ML estimates for real and hypothetical materials (not simulated directly).

Formula  Symmetry  Method  Static k value
monoclinic Bi2Mg8O11  P2, #3  ML-r2SCAN+U and HSE06  16.8